Machine-learning estimates (not first-principles results)

We ran ML-r²SCAN with HSE06's shift on amorphous tantalum-arsenic-selenium (43 at.% Ta, 14 at.% As and 43 at.% Se) (remark: a learned potential made the glass; this method failed a lab check) and found that its predicted Tauc gap is 2.16 eV.
When amorphous Se66Al34 oxide is calculated with ML-r²SCAN with HSE06's shift (remark: a learned potential made the glass; this method failed a lab check), the predicted Tauc gap is 4.76 eV.
We ran ML-r²SCAN with HSE06's shift on a-Zr-Nb-Si-O (cation ratio Zr:Nb:Si = 47:42:11) (remark: a learned potential made the glass; this method failed a lab check) and found that its predicted Tauc gap is 4.40 eV.
When amorphous germanium-phosphorus-selenium (22 at.% Ge, 14 at.% P and 64 at.% Se) is calculated with ML-r²SCAN with HSE06's shift (remark: a learned potential made the glass; this method failed a lab check), the predicted Tauc gap is 1.64 eV.
When a-Zn-Si-In-Hf-O (cation ratio Zn:Si:In:Hf = 35:33:23:9) is calculated with ML-r²SCAN with HSE06's shift (remark: a learned potential made the glass; this method failed a lab check), the predicted Tauc gap is 3.64 eV.
We ran ML-r²SCAN with HSE06's shift on a-Zn-Mg-Al-O (cation ratio Zn:Mg:Al = 67:20:13) (remark: a learned potential made the glass; this method failed a lab check) and found that its predicted Tauc gap is 2.75 eV.
When a-Si22B14.6O58.3N5.1 is calculated with ML-r²SCAN with HSE06's shift (remark: a learned potential made the glass; this method failed a lab check), the predicted Tauc gap is 6.57 eV.
We ran ML-r²SCAN with HSE06's shift on a-(Nb0.9Ta0.1)2O5 (remark: a learned potential made the glass; this method failed a lab check) and found that its predicted Tauc gap is 4.15 eV.
When amorphous silicon-tellurium-selenium (7 at.% Si, 39 at.% Te and 54 at.% Se) is calculated with ML-r²SCAN with HSE06's shift (remark: a learned potential made the glass; this method failed a lab check), the predicted Tauc gap is 0.85 eV.
When a-Si15.8Al13.5Y10.3O46.5N13.9 is calculated with ML-r²SCAN with HSE06's shift (remark: a learned potential made the glass; this method failed a lab check), the predicted Tauc gap is 5.02 eV.
We ran ML-r²SCAN with HSE06's shift on amorphous scandium-arsenic-sulfur (20 at.% Sc, 44 at.% As and 36 at.% S) (remark: a learned potential made the glass; this method failed a lab check) and found that its predicted Tauc gap is 1.65 eV.
When a-Ba-Te-Ta-Y-O (cation ratio Ba:Te:Ta:Y = 49:31:10:10) is calculated with ML-r²SCAN with HSE06's shift (remark: a learned potential made the glass; this method failed a lab check), the predicted Tauc gap is 4.03 eV.
We ran ML-r²SCAN with HSE06's shift on a-Si18.8Y13.4Ca9.6O39.5N18.6 (remark: a learned potential made the glass; this method failed a lab check) and found that its predicted Tauc gap is 4.49 eV.
We ran ML-r²SCAN with HSE06's shift on a-Hf15.2Zr13Mg10.3Al6.3O13.2N41.9 (remark: a learned potential made the glass; this method failed a lab check) and found that its predicted Tauc gap is 3.01 eV.
When amorphous germanium-arsenic-antimony (76 at.% Ge, 6 at.% As and 18 at.% Sb) is calculated with ML-r²SCAN with HSE06's shift (remark: a learned potential made the glass; this method failed a lab check), the predicted Tauc gap is 0.30 eV.
When amorphous tin-antimony-tellurium (9 at.% Sn, 4 at.% Sb and 87 at.% Te) is calculated with ML-r²SCAN with HSE06's shift (remark: a learned potential made the glass; this method failed a lab check), the predicted Tauc gap is 0.31 eV.
We ran ML-r²SCAN with HSE06's shift on amorphous arsenic-tellurium-selenium-sulfur (27 at.% As, 37 at.% Te, 12 at.% Se and 24 at.% S) (remark: a learned potential made the glass; this method failed a lab check) and found that its predicted Tauc gap is 0.95 eV.
When amorphous silver-germanium-sulfur (38 at.% Ag, 45 at.% Ge and 17 at.% S) is calculated with ML-r²SCAN with HSE06's shift (remark: a learned potential made the glass; this method failed a lab check), the predicted Tauc gap is 0.47 eV.
When amorphous Lu92Si8 oxide is calculated with ML-r²SCAN with HSE06's shift (remark: a learned potential made the glass; this method failed a lab check), the predicted Tauc gap is 5.09 eV.
We ran ML-r²SCAN with HSE06's shift on a-(Si0.72Ge0.21Zr0.07)O2 (remark: a learned potential made the glass; this method failed a lab check) and found that its predicted Tauc gap is 6.15 eV.
We ran ML-r²SCAN with HSE06's shift on a-Te-Pb-La-O (cation ratio Te:Pb:La = 46:46:8) (remark: a learned potential made the glass; this method failed a lab check) and found that its predicted Tauc gap is 3.37 eV.
We ran ML-r²SCAN with HSE06's shift on amorphous germanium-silicon-tellurium (22 at.% Ge, 72 at.% Si and 6 at.% Te) (remark: a learned potential made the glass; this method failed a lab check) and found that its predicted Tauc gap is 1.03 eV.
We ran ML-r²SCAN with HSE06's shift on a-Ti-Al-Nb-Ta-O (cation ratio Ti:Al:Nb:Ta = 64:25:6:5) (remark: a learned potential made the glass; this method failed a lab check) and found that its predicted Tauc gap is 4.11 eV.
We ran ML-r²SCAN with HSE06's shift on a-Si34B5.7Ca3.9O8.5N48 (remark: a learned potential made the glass; this method failed a lab check) and found that its predicted Tauc gap is 4.53 eV.
When a-Ti-Bi-La-O (cation ratio Ti:Bi:La = 66:20:14) is calculated with ML-r²SCAN with HSE06's shift (remark: a learned potential made the glass; this method failed a lab check), the predicted Tauc gap is 3.83 eV.
When amorphous indium-silicon-antimony-tellurium (17 at.% In, 20 at.% Si, 13 at.% Sb and 50 at.% Te) is calculated with ML-r²SCAN with HSE06's shift (remark: a learned potential made the glass; this method failed a lab check), the predicted Tauc gap is 0.71 eV.
When amorphous titanium-tin-tellurium (36 at.% Ti, 35 at.% Sn and 29 at.% Te) is calculated with ML-r²SCAN with HSE06's shift (remark: a learned potential made the glass; this method failed a lab check), the predicted Tauc gap is 1.40 eV.
We ran ML-r²SCAN with HSE06's shift on amorphous Al69Sr31 oxide (remark: a learned potential made the glass; this method failed a lab check) and found that its predicted Tauc gap is 5.25 eV.
We ran ML-r²SCAN with HSE06's shift on a-Zr-Hf-Ta-O (cation ratio Zr:Hf:Ta = 50:40:10) (remark: a learned potential made the glass; this method failed a lab check) and found that its predicted Tauc gap is 5.01 eV.
When a-Y-Nb-La-O (cation ratio Y:Nb:La = 56:25:19) is calculated with ML-r²SCAN with HSE06's shift (remark: a learned potential made the glass; this method failed a lab check), the predicted Tauc gap is 4.62 eV.
We ran ML-r²SCAN with HSE06's shift on a-Si-Li-O (cation ratio Si:Li = 74:26) (remark: a learned potential made the glass; this method failed a lab check) and found that its predicted Tauc gap is 7.02 eV.
When amorphous germanium-silicon-selenium (49 at.% Ge, 27 at.% Si and 24 at.% Se) is calculated with ML-r²SCAN with HSE06's shift (remark: a learned potential made the glass; this method failed a lab check), the predicted Tauc gap is 0.82 eV.